Machine-learning estimates, not calculations

Calculations on a Cc Cu2SiSe3(010)/Cc Cu2GeS3(010) stack with surrogate r2SCAN+rVV10 yield a work of interfacial separation of 1.13 J/m².
Calculations on Pnma MoGe2(001) on F-43m CdTe(110) with surrogate r2SCAN+rVV10 (remark: this method failed a lab check: work of separation) yield a work of interfacial separation of 1.53 J/m².
With surrogate r2SCAN+rVV10, we obtain for Cmcm Pd3S(001) on P63/mmc Re(10-11) a work of interfacial separation of 3.98 J/m².
Calculations on a Pnnm Pd2B(101)/C2/m CuAl(10-1) stack with surrogate r2SCAN+rVV10 yield a work of interfacial separation of 2.99 J/m².
With surrogate r2SCAN+rVV10, we obtain for a F-43m Li2AgSb(110)/Pnma Ca3SiO(100) stack a work of interfacial separation of 1.02 J/m².
Calculations on a Pnma Ir2Si(001)/P-3m1 Ba5Ta4O15(0001) stack with surrogate r2SCAN+rVV10 (remark: this method failed a lab check: work of separation) yield a work of interfacial separation of 0.73 J/m².
With surrogate r2SCAN+rVV10, we obtain for an I4/mcm Ir3Si(001)/I4_1/amd TiO2(112) stack (remark: this method failed a lab check: work of separation) a work of interfacial separation of 2.02 J/m².
With surrogate r2SCAN+rVV10, we obtain for Fm-3m VN(100) on I4/mmm Ba4Sb2O(001) (remark: this method failed a lab check: work of separation) a work of interfacial separation of 0.73 J/m².